Neural-network predictions (not calculations)

* fcc Pd, dilute Ru dopant: ML-r²SCAN heat of solution from its element 0.49 eV